Output of a DFT surrogate for materials that may not exist

Calculations on Ba3Ni3O8 [Cmcm] with ML-r2SCAN+rVV10 yield a bulk modulus K of 108 GPa.